Estimated by a model fitted to DFT

diamond-cubic Ge, nearest-neighbor Sb(Ge)–C(i) pair by ML-estimated HSE06 (remark: shallow levels aren't counted) → (1+/0) level relative to the valence band maximum 0.43 eV
zircon (ZrSiO4), nearest-neighbor P(Zr)–Ti(Si) pair by ML-estimated HSE06 (remark: shallow levels aren't counted) → (1+/1-) level relative to the valence band maximum 4.5 eV
rutile SnO2 (P42/mnm), nearest-neighbor Mo(Sn)–N(O) pair by ML-estimated HSE06 (remark: shallow levels aren't counted) → (5+/2+) level relative to the valence band maximum 0.18 eV
diamond cubic Si (Fd-3m), nearest-neighbor Au(Si)–Pt(Si) pair by ML-HSE06 (remark: shallow levels aren't counted) → (0/1-) level relative to the valence band maximum 0.57 eV
InGaZnO4 (P2/m), Ca on Ga's site next to interstitial O, an ordered alloy by ML-predicted HSE06 (remark: shallow levels aren't counted) → (1+/0) level relative to the valence band maximum 0.46 eV
hexagonal GaN, nearest-neighbor Ga(i)–Ga(i) pair by ML-HSE06 (remark: shallow levels aren't counted) → (4+/2+) level relative to the valence band maximum 1.23 eV
monoclinic HfO2 (P21/c), As on O's site next to Sr on Hf's site by estimated HSE06 (remark: shallow levels aren't counted) → (1+/1-) level relative to the valence band maximum 2.66 eV
bixbyite In2O3 (Ia-3), I on O's site next to Re on In's site by ML-estimated HSE06 (remark: shallow levels aren't counted) → (2+/1+) level relative to the valence band maximum 2.42 eV